{"compound": "YCu5/diamond(110) Schottky contact", "method": "ML-r2SCAN with HSE06 band edges", "remark": "this method failed a lab check", "n-type SBH [eV]": 4.15}
{"compound": "Cs3Ba2TaHIO9(100) slab", "space_group": "C2/m", "method": "ML-r²SCAN", "specific surface energy [J/m^2]": 0.29}
{"compound": "a-Si0.52Ta0.43Ti0.05O1.451N0.51", "method": "an ML model of a learned potential", "density (d) [g/cm^3]": 4.79}
{"compound": "KRbLa2V2O8", "space_group": "P21/m", "method": "ML-r²SCAN", "predicted bandgap energy [eV]": 0.62}
{"compound": "Mo26Sb", "space_group": "R-3m", "method": "ML-r²SCAN", "Drude plasma frequency [eV]": 4.91}
{"compound": "Li3ZnGa6(0001) slab", "space_group": "R-3m", "method": "ML-RPBE", "RPBE ΔE_ads(*N) [eV]": 0.39}
{"compound": "a-SiO2/a-HfO2 (oxide layer: 50% La + 50% V)", "method": "ML-r²SCAN", "remark": "a learned potential made the glass; this method failed a lab check; the HfO2 is largely crystalline", "ΔV_th [V]": -0.386}
{"compound": "Fe (iron)", "space_group": "Pm-3n", "system": "Rh in dilute solid solution", "method": "ML-r²SCAN", "ΔH_sol (elemental solute reference) [eV]": -0.20}
{"compound": "BaSrSi4O4N4", "space_group": "P1", "method": "ML-HSE06", "predicted bandgap energy [eV]": 5.34}
{"compound": "CaMn5Ag6Ge3", "space_group": "P3m1", "method": "ML-r²SCAN", "Drude plasma frequency [eV]": 2.84}
{"compound": "ZrB12/Ga2AsP(110) Schottky contact", "method": "ML-r²SCAN", "interfacial energy σ [J/m^2]": 1.54}
{"compound": "TlAu3", "space_group": "Cmmm", "method": "ML-r²SCAN", "enthalpy of formation [eV atom⁻¹]": 0.02}
{"compound": "orthorhombic WTe2(001) on an orthorhombic CaTiO3(001) substrate", "method": "ML-r2SCAN+rVV10 with HSE06 band edges", "remark": "this method failed a lab check", "n-type SBH [eV]": 1.33}
{"compound": "amorphous 79SnO2·21HfO2", "method": "ML-r²SCAN", "remark": "a learned potential made the glass", "static dielectric constant": 15.4}
{"compound": "PtTa3Sn6Te6", "space_group": "P1", "system": "(010) surface", "method": "ML-r²SCAN", "energy of adsorption of OH (r²SCAN meta-GGA) [eV]": -0.42}
{"compound": "amorphous 62Ta2O5-23.1Ga2O3-14.8GeO2 (mol%)", "method": "ML-r2SCAN+rVV10", "remark": "a learned potential made the glass", "ΔE_f [eV atom⁻¹]": -2.72}
{"compound": "Er6Zn10Si8W4N3", "space_group": "I4/mmm", "method": "ML-r²SCAN", "enthalpy of formation [eV atom⁻¹]": -0.62}
{"compound": "rhombohedral Ba3Nb2O8(0001)/trigonal CaMg2N2(0001) interface", "method": "ML-r2SCAN+rVV10 with HSE06 band edges", "valence band lineup (film measured from the substrate) [eV]": -4.00}
{"compound": "CuRhF5", "space_group": "C2/m", "method": "ML-HSE06", "predicted bandgap energy [eV]": 3.10}
{"compound": "a-Si39C47H14 (ρ = 2.204 g/cm³)", "method": "ML-r2SCAN+rVV10", "remark": "a learned potential made the glass", "ΔE_f [eV atom⁻¹]": 0.23}
{"compound": "Sc4Mn3Cr2Co3O18(111) slab", "space_group": "P4/mmm", "method": "ML-r²SCAN", "specific surface energy [J/m^2]": 1.44}
{"compound": "ZnSe–InxGa1−xP (x = 0.625) heterointerface (substrate: ZnSe(001))", "method": "ML-HSE06 + SOC", "remark": "this method failed a lab check", "valence band lineup (first layer measured from the second layer) [eV]": -0.46}
{"compound": "PdIn/β-Ga2O3(-201) Schottky contact", "method": "ML-r²SCAN", "interfacial energy σ [J/m^2]": 1.25}
{"compound": "PdH/Si(111) Schottky contact, with segregated Te", "method": "ML-r2SCAN with HSE06 band edges", "remark": "this method failed a lab check", "n-type SBH [eV]": 0.37}